A fitted model's guesses for real and hypothetical materials (not simulated directly):

ML-DFT-r2SCAN gives AlFeAsO [Fmm2] (remark: without LO-TO splitting) a top zone-centre optical mode of 595 1/cm.
ML-HSE06 on a learned potential's paths predicts that nitrogen vacancy hopping in Zn3N2 (zinc nitride) [Ia-3, cubic] (ion charge: -3, path: the easiest) has a migration barrier Em of 1.56 eV.
ML-r2SCANh gives Sr2FeBr4Cl2O18 [Fdd2, orthorhombic] (remark: without LO-TO splitting) a top zone-centre optical mode of 1095 1/cm.
ML-DFT-r2SCAN gives the (100) facet of Li2O (lithia) [P42/mnm, tetragonal] an E_vac − E_VBM of 4.04 eV.
ML-r2SCAN+rVV10 with HSE06 band edges gives the Gd2BiO2(101)/Ca3SnO(110) interface (remark: this method failed a lab check; 4f levels left out) an electron injection barrier of 0.73 eV.
an ML model of the study of a defect (r2SCAN, against HSE06's band edges, with one trapped carrier's self-interaction removed) predicts that P on Te's site in BaTe2O6 [Cmcm] (remark: further charges may be stable) has a ΔHf of the defect at EF = E_VBM + Eg/2 in its most favorable growth limit of 2.11 eV.
ML-DFT-r2SCAN predicts that Pt3Pd/amorphous SiO2 (remark: a learned potential made the glass) has an unrelaxed W_sep of 0.43 J/m2.
ML-DFT-HSE06 predicts that K3BiF8 [C2/c] has a predicted VBM–CBM gap of 4.13 eV.
ML-r2SCAN+U predicts that Ba3Cr2NbO9 [Ama2, orthorhombic] has an effective hole mass of 4.6 mₑ.
ML-DFT-r2SCAN predicts that Rh3Ga3Sn4 [Im-3m] has a ΔEf of -0.35 eV atom⁻¹.
ML-r2SCAN+rVV10 gives amorphous C60Zr27Al13 at 2.629 g/cm³ (remark: a learned potential made the glass) an energy of formation ΔEf of -0.04 eV atom⁻¹.
ML-r2SCAN+rVV10 gives Pb2MgI6 [P-3] an electron band mass of 0.66 mₑ.